Values estimated by a neural network for known or invented materials (not simulated directly).

When the diamond(110)/MoB interface is calculated with ML-r2SCAN with HSE06 band edges (remark: this method failed a lab check), the barrier height Φ$_{Bn}$ is 4.41 eV.
When the Si(001)/Mo$_3$Ge interface, with segregated Sr is calculated with ML-r2SCAN with HSE06 band edges (remark: this method failed a lab check), the barrier height Φ$_{Bn}$ is 0.32 eV.
We ran ML-r2SCAN with HSE06 band edges on the c-BN(110)/YB$_2$ interface (remark: this method failed a lab check) and found that its barrier height Φ$_{Bn}$ is 2.51 eV.
We ran ML-r2SCAN with HSE06 band edges on the 6H-SiC(000$\bar{1}$)/YRh$_5$ interface (remark: this method failed a lab check) and found that its barrier height Φ$_{Bn}$ is 0.92 eV.
When the AlGaN$_2$(000$\bar{1}$)/Ni$_3$Ge interface is calculated with ML-r2SCAN with HSE06 band edges (remark: this method failed a lab check), the barrier height Φ$_{Bn}$ is 2.24 eV.
When ScB12 on 6H-SiC(000-1) is calculated with ML-r2SCAN with HSE06 band edges (remark: this method failed a lab check), the barrier height Φ$_{Bn}$ is 1.68 eV.
When the 4H-SiC(000$\bar{1}$)/CrSi interface is calculated with ML-r2SCAN with HSE06 band edges (remark: this method failed a lab check), the barrier height Φ$_{Bn}$ is 1.44 eV.
When AuIn2 on Ge(110) is calculated with ML-r2SCAN with HSE06 band edges (remark: this method failed a lab check), the barrier height Φ$_{Bn}$ is 0.68 eV.